Machine-learning estimates, not calculations

According to ML-predicted HSE06, interstitial Ni beside La at a Hf site in monoclinic HfO2 [P21/c] (remark: shallow levels aren't counted) has a transition level above valence band (+1/0) of 2.5 eV.